ML-r²SCAN with HSE06 band edges gives a substitutional Li impurity at the Mg site in MgGeO3 (R-3, No. 148) (remark: further charges may be stable) a (-/0) level relative to the valence band maximum of 1.47 eV.